Machine-learning estimates, not calculations

## Pnma SrSnO3(010) on F-43m AlP(100)
estimated r2SCAN+rVV10 results
W_sep: 2 J m⁻²

## C2/m Ni3Sn4(001) covered by Fd-3m LaMg2(100)
estimated r2SCAN+rVV10 results
W_sep: 2.1 J m⁻²

## Pm-3m YbPd(110) covered by Pm-3m Po(100)
estimated r2SCAN+rVV10 results
W_sep: 1.8 J m⁻²

## P6_3/mmc Ti(10-10) covered by Pm-3m CoGa(110)
estimated r2SCAN+rVV10 results
W_sep: 4.3 J m⁻²

## Fddd TiSi2(010) covered by P6/mmm TaB2(0001)
estimated r2SCAN+rVV10 results
W_sep: 4.6 J m⁻²

## I4_1/a CaMoO4(101) covered by Fm-3m CoSi2(111)
estimated r2SCAN+rVV10 results
remark: this method failed a lab check: work of separation
W_sep: 0.8 J m⁻²

## P6_3mc CdS(11-20) covered by Pm-3n W(110)
estimated r2SCAN+rVV10 results
remark: this method failed a lab check: work of separation
W_sep: 2.3 J m⁻²

## Pmc2_1 AlInN2(110) [wurtzite (10-10)] covered by P6_3/mmc Ho(10-11)
estimated r2SCAN+rVV10 results
remark: this method failed a lab check: work of separation
W_sep: 3 J m⁻²

## P6_3/mmc Ti(0001) covered by I4/mmm TiGa3(112)
estimated r2SCAN+rVV10 results
W_sep: 4 J m⁻²

## Pnma SrY2O4(100) covered by R-3 CrI3(0001)
estimated r2SCAN+rVV10 results
W_sep: 0.3 J m⁻²

## Pnma LaInO3(110) covered by P6_3mc ZnO(11-20)
estimated r2SCAN+rVV10 results
W_sep: 1.6 J m⁻²

## Pm-3m ScAl3(111) covered by P6_3/mmc Hf(0001)
estimated r2SCAN+rVV10 results
W_sep: 3.3 J m⁻²